Machine-learning estimates for real and hypothetical materials (not simulated directly):

ML-HSE06 with spin–orbit coupling run on AlAs1−xPx (x = 0.0625)–AlxGa1−xAs (x = 0.6875) heterointerface, strained to AlAs0.9375Sb0.0625 (110) (remark: this method failed a lab check) finished: valence-band edge of AlAs0.9375P0.0625 above that of Al0.6875Ga0.3125As = -0.2 eV
ML-HSE06 with spin–orbit coupling run on Si0.3125Ge0.6875/Ge on In0.1875Ga0.8125P(001) (remark: this method failed a lab check) finished: valence-band edge of Si0.3125Ge0.6875 above that of Ge = -0.3 eV
ML-HSE06 with spin–orbit coupling run on InxGa1−xAs (x = 0.0625)–AlAs1−xSbx (x = 0.125) heterointerface, strained to GaAs (001) (remark: this method failed a lab check) finished: valence-band edge of In0.0625Ga0.9375As above that of AlAs0.875Sb0.125 = 0.3 eV
ML-HSE06 with spin–orbit coupling run on InxAl1−xAs (x = 0.625)–InxAl1−xAs (x = 0.6875) heterointerface, strained to GaSb (110) (remark: this method failed a lab check) finished: valence-band edge of In0.625Al0.375As above that of In0.6875Al0.3125As = 0.0 eV
ML-HSE06 with spin–orbit coupling run on In0.6875Ga0.3125As/In0.0625Ga0.9375Sb on In0.82Al0.18As(001) (remark: this method failed a lab check) finished: valence-band edge of In0.6875Ga0.3125As above that of In0.0625Ga0.9375Sb = -0.7 eV
ML-HSE06 with spin–orbit coupling run on Hg0.4375Cd0.5625S0.6875Se0.3125–In0.0625Al0.25Ga0.6875Sb heterointerface, strained to In0.125Al0.875Sb (001) (remark: this method failed a lab check) finished: valence-band edge of Hg0.4375Cd0.5625S0.6875Se0.3125 above that of In0.0625Al0.25Ga0.6875Sb = -1.1 eV
ML-HSE06 with spin–orbit coupling run on GaAs1−xSbx (x = 0.875)–AlxGa1−xSb (x = 0.9375) heterointerface, strained to InP (001) (remark: this method failed a lab check) finished: valence-band edge of GaAs0.125Sb0.875 above that of Al0.9375Ga0.0625Sb = 0.3 eV
ML-HSE06 with spin–orbit coupling run on InAs–Zn0.8125Mg0.1875Se0.8125Te0.1875 heterointerface, strained to ZnS0.25Te0.75 (110) (remark: this method failed a lab check) finished: valence-band edge of InAs above that of Zn0.8125Mg0.1875Se0.8125Te0.1875 = 0.9 eV
ML-HSE06 with spin–orbit coupling run on AlxGa1−xSb (x = 0.1875)–InxGa1−xAs (x = 0.625) heterointerface, strained to In0.4375Al0.5625Sb (001) (remark: this method failed a lab check) finished: valence-band edge of Al0.1875Ga0.8125Sb above that of In0.625Ga0.375As = 0.2 eV
ML-HSE06 with spin–orbit coupling run on InAs1−xPx (x = 0.3125)–AlSb heterointerface, strained to InP (001) (remark: this method failed a lab check) finished: valence-band edge of InAs0.6875P0.3125 above that of AlSb = -0.5 eV
ML-HSE06 with spin–orbit coupling run on AlxGa1−xP (x = 0.6875)–GaAs heterointerface, strained to Ge (110) (remark: this method failed a lab check) finished: valence-band edge of Al0.6875Ga0.3125P above that of GaAs = -0.8 eV
ML-HSE06 with spin–orbit coupling run on AlxGa1−xN (x = 0.25)–In0.1875Al0.0625Ga0.75N heterointerface, strained to AlN (0001) (remark: this method failed a lab check) finished: valence-band edge of Al0.25Ga0.75N above that of In0.1875Al0.0625Ga0.75N = -0.5 eV
ML-HSE06 with spin–orbit coupling run on AlAs1−xPx (x = 0.75)–AlAs1−xSbx (x = 0.8125) heterointerface, strained to GaSb (001) (remark: this method failed a lab check) finished: valence-band edge of AlAs0.25P0.75 above that of AlAs0.1875Sb0.8125 = -0.4 eV
ML-HSE06 with spin–orbit coupling run on In0.5625Al0.0625Ga0.375As/Al0.25Ga0.75As0.25Sb0.75 on In0.875Al0.125As(001) (remark: this method failed a lab check) finished: valence-band edge of In0.5625Al0.0625Ga0.375As above that of Al0.25Ga0.75As0.25Sb0.75 = -0.3 eV
ML-HSE06 with spin–orbit coupling run on HgxCd1−xS (x = 0.3125)–In0.6875Ga0.3125As0.5P0.5 heterointerface, strained to AlAs0.9375Sb0.0625 (001) (remark: this method failed a lab check) finished: valence-band edge of Hg0.3125Cd0.6875S above that of In0.6875Ga0.3125As0.5P0.5 = -0.9 eV
ML-HSE06 with spin–orbit coupling run on In0.625Al0.25Ga0.125P–Al0.0625Ga0.9375As0.875Sb0.125 heterointerface, strained to InP (001) (remark: this method failed a lab check) finished: valence-band edge of In0.625Al0.25Ga0.125P above that of Al0.0625Ga0.9375As0.875Sb0.125 = -0.7 eV
ML-HSE06 with spin–orbit coupling run on Hg0.1875Mg0.8125Se/GaAs0.9375P0.0625 on InP(110) (remark: this method failed a lab check) finished: valence-band edge of Hg0.1875Mg0.8125Se above that of GaAs0.9375P0.0625 = -1.4 eV
ML-HSE06 with spin–orbit coupling run on Si0.78125Ge0.21875/Si0.84375Ge0.15625 on Ge(110) (remark: this method failed a lab check) finished: valence-band edge of Si0.78125Ge0.21875 above that of Si0.84375Ge0.15625 = 0.0 eV
ML-HSE06 with spin–orbit coupling run on GaAs–GaAs1−xPx (x = 0.8125) heterointerface, strained to Ge (001) (remark: this method failed a lab check) finished: valence-band edge of GaAs above that of GaAs0.1875P0.8125 = 0.2 eV
ML-HSE06 with spin–orbit coupling run on InAs1−xSbx (x = 0.0625)–In0.375Ga0.625As0.3125Sb0.6875 heterointerface, strained to GaAs (110) (remark: this method failed a lab check) finished: valence-band edge of InAs0.9375Sb0.0625 above that of In0.375Ga0.625As0.3125Sb0.6875 = -0.5 eV
ML-HSE06 with spin–orbit coupling run on InAs–In0.1875Al0.8125As0.5Sb0.5 heterointerface, strained to GaSb (110) (remark: this method failed a lab check) finished: valence-band edge of InAs above that of In0.1875Al0.8125As0.5Sb0.5 = -0.1 eV
ML-HSE06 with spin–orbit coupling run on AlxGa1−xSb (x = 0.875)–InxGa1−xSb (x = 0.6875) heterointerface, strained to InAs (001) (remark: this method failed a lab check) finished: valence-band edge of Al0.875Ga0.125Sb above that of In0.6875Ga0.3125Sb = -0.6 eV
ML-HSE06 with spin–orbit coupling run on AlAs–InxAl1−xN (x = 0.125) heterointerface, strained to GaN (0001) (remark: this method failed a lab check) finished: valence-band edge of AlAs above that of In0.125Al0.875N = 1.0 eV
ML-HSE06 with spin–orbit coupling run on Ge0.875Sn0.125/Si0.5Ge0.5 on Si(110) (remark: this method failed a lab check) finished: valence-band edge of Ge0.875Sn0.125 above that of Si0.5Ge0.5 = 0.8 eV